Surrogate-model predictions

Formula  Method  Remark  Work of interfacial separation [J/m2]
cubic Pb (111) on top of orthorhombic ZrGe (001)  surrogate r2SCAN+rVV10  -  1.4
monoclinic Pt₅Se₄ (001) on top of cubic AgSbF₆ (110)  surrogate r2SCAN+rVV10  this method failed a lab check: work of separation  0.3
hexagonal Be (0001) on top of orthorhombic NiGe (101)  surrogate r2SCAN+rVV10  -  3.1
hexagonal Ti₂GaN (0001) on top of tetragonal BAsO₄ (100)  surrogate r2SCAN+rVV10  this method failed a lab check: work of separation  4
orthorhombic Fe₃Al₂Si₄ (010) on top of cubic MgS (100)  surrogate r2SCAN+rVV10  this method failed a lab check: work of separation  0.7
cubic TiW (100) [bcc (100)] on top of cubic ThRh₃ (100)  surrogate r2SCAN+rVV10  -  6
Pm-3m TiRu(110) on P42/mnm IrO2(101)  surrogate r2SCAN+rVV10  -  5
orthorhombic LaScO₃ (100) on top of orthorhombic Ag₂SO₄ (011)  surrogate r2SCAN+rVV10  -  1.4
hexagonal Ti₂AlC (0001) on top of orthorhombic InBr (110)  surrogate r2SCAN+rVV10  this method failed a lab check: work of separation  2.4
tetragonal BaNb₄O₆ (001) on top of tetragonal MoSi₂ (001)  surrogate r2SCAN+rVV10  -  1.5
P63/mmc Cr2AlC(0001) on R-3m RbTmO2(10-14)  surrogate r2SCAN+rVV10  this method failed a lab check: work of separation  1.4
cubic HfMo₂ (111) on top of tetragonal Sr₂ZnN₂ (001)  surrogate r2SCAN+rVV10  this method failed a lab check: work of separation  2.2